This document contains no calculations or measurements, only machine-learned estimates of what each named method would give. Some random noise has been added.

Based on surrogate r2SCAN, the interfacial segregation energy for the Al_i defect sitting between the ErSi film and the SiGe(001) surface (remark: an idealized interface) is estimated at -2.55 eV.
Note that the surrogate r2SCAN relaxed adhesion energy (work per area to split the interface, minimized over which surface keeps the impurity) for a film of Pd(111) on VB(111) (CrB structure) with an amount of Zr equivalent to 0.38 ML at the interface (remark: not checked against measurements) is about 3.1 J/m2.
The relaxed work of adhesion obtained with surrogate r2SCAN+rVV10 for a layer of Rh(111) on a substrate of rutile-type OsO2(101) with Cl impurities at 8.2e14 cm⁻² sandwiched between them (remark: this method has passed no lab check, and failed one on pairs that react) is 1.23 J/m².
Result for Cl at an interstitial site at the interface of Si(001) with an overlayer of Cu (fcc) (remark: an idealized interface), surrogate r2SCAN level, segregation energy (minimum dopant energy over interface sites minus its energy within the semiconductor): -1.69 eV.
The value we adopt for the surrogate HSE06 complex binding energy (sum of the two neutral formation energies minus that of the neutral pair) of the 1NN complex of the Se_O substitutional defect with the Au-on-Sc substitution in bixbyite Sc2O3 is 1.6 eV.
Within the surrogate HSE06 approximation, the defect-defect binding energy for the vanadium interstitial with Re substituting for Ge as its nearest neighbour in SiGe, ordered as zinc blende (the real alloy is random) (remark: all defects neutral) takes the value 2.2 eV.
The surrogate HSE06 functional places the defect binding energy (pair and separate parts all uncharged, positive means bound) for an extra C atom between lattice sites adjacent to Be occupying one Mg site in rock-salt MgO at 1.8 eV.
Surrogate r2SCAN puts the segregation energy (dopant energy at the best interface site minus that inside the semiconductor) for an interface between Y5Ge3 (Mn5Si3 type) and Si(001) containing one Au atom in an interstitial position (remark: an idealized interface) at about -4.5 eV.
For an interface holding 8.0e14 F atoms per square centimetre between Au(001) and Al-ended 211 MAX-type Nb2AlC(0001) (remark: this method has passed no lab check, and failed one on pairs that react), the surrogate r2SCAN+rVV10 work of separation (relaxed, with the impurity staying on whichever surface gives the lower energy) is 1.6 J/m2.
The short answer is that the surrogate HSE06 capture energy (drop in energy on adding one neutral interstitial to the neutral cluster) for interstitial B added to a single P2V defect in Si is 5.6 eV.
The separation energy per unit area (after relaxation, impurity kept on the side that minimizes the energy) obtained with surrogate r2SCAN for Pd(001) in contact with PtCoO2(01-12) (delafossite structure) across an interface containing a sheet density of 1.2e15 B atoms per cm² (remark: not checked against measurements) is 1.65 J/m².
The surrogate HSE06 result for the pair binding energy (energy of the isolated neutral defects minus that of the neutral pair) of the nearest-neighbour configuration of Ba on the Ga sublattice and In occupying one Ga site in GaAs (F-43m) is 0.3 eV.
We consider the RuAl(110)-on-Sr-ended SrHfO3(101) (orthorhombic perovskite structure) interface carrying 5.3 atoms/nm² of B (remark: this method failed a lab check: a work of adhesion's change between two substrates), for which the surrogate r2SCAN+rVV10 relaxed separation work (lower of the values for leaving the impurity on the film or on the substrate) is about 2.1 J/m2.
